Surrogate-model predictions

* F-43m InSb(100) on I4/mmm Ca4Sb2O(001): ML-predicted r²SCAN+rVV10 interfacial work of separation 0.7 J m-2
* NbRh3(111)/ScRh3(100): ML-predicted r²SCAN+rVV10 interfacial work of separation 4.6 J m-2